These calculated values have been blurred a little, so none is exact.

The approximate r2SCAN value of the transition level above valence band (-1/-2) for the N-N pair (NO–NO) in indium gallium zinc oxide (InGaZnO4) (#10, an ordered alloy) is 1.30 eV.
For Y on Hf's site next to Y on Hf's site in HfO2 (Pca21) (remark: the host may rearrange around Y_Hf–Y_Hf(+2); the host may rearrange around Y_Hf–Y_Hf(+1)), the transition level above valence band (+2/+1) expected from approximate HSE06 is about 0.6 eV.
The approximate HSE06 binding energy (positive if they attract) (Al_Zr(-1) + N_O(+4) → Al_Zr–N_O(+3)) for the N-Al pair (NO–AlZr) in hafnium zirconate (HfZrO4) (#7, an ordered alloy) is about 2.87 eV.
For Hg0.625Cd0.375Te/Cd0.125Mg0.875Te on CdTe(001), the electron barrier from the first layer into the second expected from approximate HSE06 with spin–orbit coupling is about 1.52 eV.
In the case of Cl as an interstitial at the interface of In0.5Al0.5P on In0.5Ga0.5P(001) (1.55×10¹⁴ per cm²), the energy relative to the main interface site (as an interstitial, in the interior of In0.5Ga0.5P) from approximate HSE06 is 0.13 eV.
The approximate r2SCAN prediction for the transition level above valence band (+3/+1) of Si on N's site next to interstitial O in beta-Si3N4 (P63/m) (remark: Si_N–O_i(+3) can rearrange into a lower defect; the host may rearrange around Si_N–O_i(+3); Si_N–O_i(+1) can rearrange into a lower defect; the host may rearrange around Si_N–O_i(+1); Si_N–O_i can rearrange into a lower defect) is 0.6 eV.
In the case of the Al0.25Ga0.75As/GaAs(001) interface, the valence band offset (Al0.25Ga0.75As less GaAs) from approximate r2SCAN is 0.02 eV.
Entry for the cubic VFeSb(110)/cubic KHgF3(110) interface: approximate r2SCAN+rVV10 with HSE06 band edges valence offset (film less substrate) = about 1.06 eV.
